Compound; Functional; Remark; Work of separation [J/m²]
Im-3 IrP3(100) on Fm-3m TiC(100), fit 2; ML-r2SCAN+rVV10; this method failed a lab check; 1.74
film of Al(111) on NbSi2(10-10), lattice match 3; ML-r2SCAN+rVV10; this method failed a lab check; 2.74
film of Au(100) on GdTaO4(001); ML-r2SCAN+rVV10; this method failed a lab check; 0.68
film of MgAg(100) on Cu2ZnSiS4(010); ML-r2SCAN+rVV10; this method failed a lab check; 0.86
R3m RbIO3(11-20) on P4/nmm Ba2OTe(001), fit 2; ML-r2SCAN+rVV10; this method failed a lab check; 0.34
film of cubic La2O3(110) on Ca3VN3(100); ML-r2SCAN+rVV10; this method failed a lab check; 1.27
film of YSi(010) on In(110); ML-r2SCAN+rVV10; this method failed a lab check; 1.55
film of MgWO4(110) on Te(10-10); ML-r2SCAN+rVV10; this method failed a lab check; 0.24